Machine-learning estimates, not calculations

film of tetragonal Bi₂OS₂(001) on tetragonal ZnSnP₂(100); ML-predicted r2SCAN+rVV10; separation work: 0.34 J/m^2
film of rhombohedral AlF₃(112̄0) on orthorhombic BaTiO₃(010); ML-predicted r2SCAN+rVV10; separation work: 1.43 J/m^2
film of cubic YN(100) on tetragonal K₂PdCl₄(001); ML-predicted r2SCAN+rVV10; separation work: 0.48 J/m^2
P63/mmc Os(0001) on Fm-3m Ba2MgWO6(111); ML-predicted r2SCAN+rVV10 (remark: this method failed a lab check: work of separation); separation work: 1.47 J/m^2
film of tetragonal MnIr(101) on tetragonal ZnCN₂(100); ML-predicted r2SCAN+rVV10 (remark: this method failed a lab check: work of separation); separation work: 1.28 J/m^2
film of orthorhombic PtSi(101) on trigonal BaMg₂Sb₂(0001); ML-predicted r2SCAN+rVV10 (remark: this method failed a lab check: work of separation); separation work: 1.59 J/m^2
Ce(111) on Pt-ended PtCoO2(0001) (delafossite structure); ML-predicted r2SCAN+rVV10 (remark: this method has passed no lab check, and failed one on pairs that react); ideal work of separation (W_sep): 5.64 J/m^2
film of fcc Pt(111) on palmierite-type Ba₃P₂O₈(0001); ML-predicted r2SCAN+rVV10 (remark: this method failed a lab check: work of separation); separation work: 0.58 J/m^2
film of AlB2-type ThNi₂(0001) on fcc Co(111); ML-predicted r2SCAN+rVV10; separation work: 3.94 J/m^2
film of orthorhombic Cu₃Ge(100) on tetragonal ZnF₂(100); ML-predicted r2SCAN+rVV10 (remark: this method failed a lab check: work of separation); separation work: 0.56 J/m^2
I-42d CuGaS2(110) on Pbcn Rh2S3(010); ML-predicted r2SCAN+rVV10; separation work: 0.7 J/m^2
film of CdSb-type ZnAs(100) on α-CdP₂(100); ML-predicted r2SCAN+rVV10; separation work: 0.82 J/m^2
P42/mnm TaO2(100) on P63/mmc Hf3Al3C5(0001); ML-predicted r2SCAN+rVV10; separation work: 2.6 J/m^2
I4/mmm TaNi2(112) on Pnma NiSi(111); ML-predicted r2SCAN+rVV10; separation work: 4.33 J/m^2
film of orthorhombic Pd₃S(110) on tetragonal CoSn₂(100); ML-predicted r2SCAN+rVV10; separation work: 2.71 J/m^2
Im-3m Na(110) on Fm-3m Ir(100); ML-predicted r2SCAN+rVV10; separation work: 2 J/m^2
film of β-Mo₂N(101) on rhombohedral RbNdSe₂(101̄4); ML-predicted r2SCAN+rVV10 (remark: this method failed a lab check: work of separation); separation work: 1.73 J/m^2
film of tetragonal Bi₂OS₂(001) on tetragonal InGaP₂(001) [zincblende (100)]; ML-predicted r2SCAN+rVV10; separation work: 0.57 J/m^2
film of orthorhombic Ir₃Si₄(100) on orthorhombic BaSiN₂(010); ML-predicted r2SCAN+rVV10 (remark: this method failed a lab check: work of separation); separation work: 0.65 J/m^2
film of oP₁₀-CrB₄(100) on bcc Li(110); ML-predicted r2SCAN+rVV10; separation work: 3.55 J/m^2
P42/mnm MoO2(001) on Fm-3m Rb2TeCl6(100); ML-predicted r2SCAN+rVV10 (remark: this method failed a lab check: work of separation); separation work: 0.51 J/m^2
film of tetragonal Ta₂Se(001) on cubic Ca(111); ML-predicted r2SCAN+rVV10; separation work: 1.36 J/m^2
film of rock-salt HgPo(100) on hexagonal Tc(101̄1); ML-predicted r2SCAN+rVV10; separation work: 2.92 J/m^2
film of tetragonal TaMoN(001) on monoclinic TaAs₂(201̄); ML-predicted r2SCAN+rVV10; separation work: 1.58 J/m^2